Every entry in this file is a machine-learned estimate of what the listed functional would return, not a calculated or measured result. Some random noise has been added.

In ML-predicted r2SCAN, the bulk-to-interface transfer energy (dopant energy at the best interface site minus that in the semiconductor) associated with indium on the Si sublattice at the interface of Si (100) with an overlayer of Ca (fcc) (remark: an idealized interface) is -1.9 eV.
We report the ML-predicted r2SCAN interfacial work of separation (both surfaces relaxed, impurity retained by the one that binds it more strongly) for the Bi (0001)/ZrO₂ (1̄11) (baddeleyite type) stack with a sheet density of 3.8e14 sulfur atoms per cm² between the layers (remark: not checked against measurements) as 0.21 J/m2.
For a complex of interstitial vanadium and substitutional Y on the In site in ZB indium phosphide, we find the ML-predicted HSE06 association energy for neutral defects (positive means attraction) to be 0.5 eV.
Note on an extra hafnium atom on the monolayer as a nearest neighbour of antimony on the S sublattice in ML MoS₂: neutral-pair binding energy with ML-predicted HSE06 is 0.3 eV.
The ML-predicted HSE06 functional places the pairing energy for neutral defects (positive = bound) for a F interstitial defect adjacent to O at the As position in GaAs at 2.7 eV.
Turning to an interstitial chlorine atom located at the Si (111)/Sb (arsenic type) boundary (remark: an idealized interface), the ML-predicted r2SCAN solute segregation energy (energy with the dopant at its preferred interface site less that with it in the semiconductor) amounts to about -4.56 eV.
We consider Li on Ge's site next to Ni on Ge's site in diamond-cubic Ge (Fd-3m), for which the ML-predicted HSE06 binding energy of the complex (energy released on pairing) for neutral defects is 0.8 eV.
Entry for an O vacancy neighboring a substitutional As impurity at the Ga site (V_O–As_Ga) in indium gallium zinc oxide (InGaZnO4) (P2/m, an ordered alloy): ML-predicted HSE06 pair binding energy (positive if bound) for neutral pair from neutral constituents = 1.43 eV.
According to ML-predicted r2SCAN, the relaxed separation energy per unit area for Au (111) bonded to Nb-terminated aluminium diboride-structured NbB₂ (0001) with 13.0 carbon atoms per square nanometre in between (remark: not checked against measurements) equals 0.7 J/m2.
With exchange and correlation described by ML-predicted r2SCAN+rVV10, the work of separation after relaxation for the interface between Ga (010) and molybdenum disilicide-structured WSi₂ (101) containing sulfur at a dose of 3.7e14 cm^-2 (remark: this method has passed no lab check, and failed one on pairs that react) is 1.4 J/m2.
With exchange and correlation described by ML-predicted HSE06, the pairing energy for neutral defects (isolated defects minus complex) for the Mn–Sc complex (Mn_In–Sc_i) in CuAu-I ordered In0.5Ga0.5As (P-4m2, ordered alloy) is 1.2 eV.
For the As_Si substitutional defect at the interface of Si (110) with an overlayer of ScRh₃ (remark: an idealized interface), the bulk-to-interface segregation energy expected from ML-predicted r2SCAN is -1.24 eV.
The interstitial detachment energy (cost of moving the added interstitial far from the cluster, all species neutral) obtained with ML-predicted HSE06 for the complex formed when the N_i defect joins a vacancy with four N on neighbouring lattice sites in diamond-cubic Ge (Fd-3m) is 2.4 eV.
